All values below are estimates from a machine-learned model of what the named method would give, not calculations or measurements. Some random noise has been added.

For the relaxed film-substrate work of separation of Pb(111) on YF₃(111) with chlorine at an areal density of 4.2 nm^-2 where the two meet (remark: not checked against measurements), estimated r2SCAN yields 0.3 J m⁻².
Evaluating the relaxed adhesion energy (work per area to split the interface, minimized over which surface keeps the impurity) for the Na(110)/OsB₂(110) junction incorporating 5.4 oxygen atoms per square nanometre (remark: this method has passed no lab check, and failed one on pairs that react) with estimated r2SCAN+rVV10 gives 2.0 J m⁻².
If you need the relaxed adhesion energy (work per area to split the interface, minimized over which surface keeps the impurity) for Cu(111) on Ru-terminated RuSi(111) with chlorine impurities at 5.9e14 cm⁻² between them (remark: this method has passed no lab check, and failed one on pairs that react), estimated r2SCAN+rVV10 gives 0.8 J m⁻².
The impurity-modified work of separation obtained with estimated r2SCAN+rVV10 for the Ir(111)-on-SrF₂(110) interface carrying a sheet density of 2.1e14 carbon atoms per cm² (remark: this method failed a lab check: a work of adhesion's change between two substrates) is 0.64 J m⁻².
For the work of adhesion (energy per area to part the interface into relaxed surfaces, leaving the impurity where the energy is lower) of the interface between Y(0001) and Mo-terminated Mo₂B(001) containing an amount of chlorine equivalent to 0.62 ML (remark: this method has passed no lab check, and failed one on pairs that react), estimated r2SCAN+rVV10 yields about 1.3 J m⁻².
For the work of separation for Mo(110) in contact with ZrC(110) across an interface containing an amount of fluorine equivalent to 0.33 ML (remark: this method has passed no lab check, and failed one on pairs that react), the estimated r2SCAN+rVV10 value is 2.23 J m⁻².
Entry for a film of Ti(0001) on ZnF₂(100) with sulfur at 1/2 monolayer coverage at the interface (remark: not checked against measurements): estimated r2SCAN interfacial work of separation (both surfaces relaxed, impurity retained by the one that binds it more strongly) = 1.5 J m⁻².
The estimated r2SCAN+rVV10 number for the interfacial work of separation (both surfaces relaxed, impurity retained by the one that binds it more strongly) of the Ag(001)-on-TiN(110) interface carrying an amount of aluminum equivalent to 0.44 ML (remark: this method has passed no lab check, and failed one on pairs that react) is about 2.22 J m⁻².
Estimated r2SCAN predicts the work of separation after relaxation for an overlayer of Ru(0001) on RuO₂(110) with nitrogen at 0.40 monolayer coverage at the buried interface (remark: not checked against measurements) to be 1.16 J m⁻².
For the Ir(111)-on-PtCoO₂(112̄0) interface carrying 9.5 fluorine atoms per square nanometre (remark: this method has passed no lab check, and failed one on pairs that react), estimated r2SCAN+rVV10 gives the work of separation as 2.3 J m⁻².
The estimated r2SCAN+rVV10 value of the impurity-modified work of separation for the Ni(111)/VN(110) interface after the addition of 5.1 atoms/nm² of hydrogen (remark: this method has passed no lab check, and failed one on pairs that react) is about 3.2 J m⁻².
When the interface between In(101) and corundum-structured Al₂O₃(0001) containing 1.17 ML of sulfur (remark: not checked against measurements) is treated with estimated r2SCAN, the separation energy per unit area (after relaxation, impurity kept on the side that minimizes the energy) is 0.7 J m⁻².
The relaxed film-substrate work of separation for the Co(0001)/Ta-terminated tungsten carbide-structured TaN(101̄1) interface after the addition of 6.4 oxygen atoms per square nanometre (remark: this method has passed no lab check, and failed one on pairs that react), according to estimated r2SCAN+rVV10, is 1.7 J m⁻².
